We used a machine-learned model to estimate what the named method would give for every value below; these are not calculations or measurements. Some random noise has been added.

Surrogate r2SCAN meta-GGA | bismuth at a site normally held by Ge at the interface of Ge (001) with an overlayer of V₅Si₃ (remark: an idealized interface) | energy of segregation (dopant at the optimal interface site minus dopant in the semiconductor) | about -1.1 eV
For an interface between a-Ho₀.₇Si₀.₃O₁.₄₁N₀.₁₆ and Ge (001) containing a substitutional magnesium atom (remark: an idealized interface; a learned potential made the glass), the surrogate r2SCAN meta-GGA segregation energy per dopant atom is -1.56 eV.
We consider ruthenium at an interstitial site at the buried interface of AuSn (relaxed from COD 1510301)-covered Si (110) (remark: an idealized interface), for which the surrogate r2SCAN meta-GGA interface segregation energy is -1.3 eV.
Our surrogate r2SCAN meta-GGA estimate of the best-site segregation energy for one carbon atom in an interstitial position in the interfacial region of a-Lu₀.₈Ti₀.₂O₁.₆/Si (001) (remark: an idealized interface; a learned potential made the glass) is -0.6 eV.
Next is an interface between alpha-FeSi₂ and Si (001) containing a single chlorine interstitial (remark: an idealized interface), where surrogate r2SCAN meta-GGA puts the dopant segregation energy (best interface site relative to the semiconductor interior, negative if the interface is preferred) at -3.3 eV.
The surrogate r2SCAN meta-GGA functional places the interfacial dopant segregation energy for the F_i defect at the junction of LaSi₂ (ThSi2 type) and SiGe (001) (remark: an idealized interface) at -1.6 eV.
Based on surrogate r2SCAN meta-GGA, the interface segregation energy (lowest-energy interface site minus semiconductor bulk site) for an interface between Ti₂Pd₃ (relaxed from COD 1522188) and SiGe (001) containing interstitial fluorine (remark: an idealized interface) is estimated at -0.77 eV.
Going by surrogate r2SCAN meta-GGA, the interfacial segregation energy (energy at the preferred interface site, taking the semiconductor interior as zero) for indium on a host lattice site at the boundary between SiGe (001) and a film of a-Nb₀.₉Ti₀.₁O₂.₄₅ (remark: an idealized interface; a learned potential made the glass) should be -0.2 eV.
Using surrogate r2SCAN meta-GGA, we find that the interface segregation energy (lowest-energy interface site minus semiconductor bulk site) for aluminum occupying one Si site at the junction of HfRh₃ (relaxed from COD 1537856) and Si (110) (remark: an idealized interface) is -1.8 eV.
Entry for substitutional antimony at the interface between WGe₂ (MoSi2 type) and Si (001) (remark: an idealized interface): surrogate r2SCAN meta-GGA bulk-to-interface segregation energy = -1.3 eV.
Turning to zinc at a site normally held by Si at the junction of Pt₃In and Si (001) (remark: an idealized interface), the surrogate r2SCAN meta-GGA dopant segregation energy amounts to about -1.9 eV.
The surrogate r2SCAN meta-GGA result for the interface segregation energy (referenced to the dopant inside the semiconductor, negative if the best interface site attracts it) of IrSn₂ (relaxed from COD 9009019) on Ge (110) with the carbon interstitial at the interface (remark: an idealized interface) is about -1.24 eV.
Property: segregation energy (minimum dopant energy over interface sites minus its energy within the semiconductor); system: a substitutional phosphorus atom at the interface of V₃Rh on Ge (111) (remark: an idealized interface); surrogate r2SCAN meta-GGA value: about -1.88 eV.
Estimated interfacial dopant segregation energy for an interstitial hafnium atom at the junction of Ta and Ge (111) (remark: an idealized interface) (surrogate r2SCAN meta-GGA): -2.7 eV.
For reference, the surrogate r2SCAN meta-GGA interface segregation energy (lowest-energy interface site minus semiconductor bulk site) for a single arsenic atom replacing Si at an interface site in the Ta₂B (relaxed from COD 1511330)/Si (001) stack (remark: an idealized interface) is -0.4 eV.
The surrogate r2SCAN meta-GGA value of the segregation energy (best interface site versus semiconductor bulk, negative values favour pile-up) for a single boron atom replacing Si at the interface between ErSi and SiGe (001) (remark: an idealized interface) is -0.54 eV.
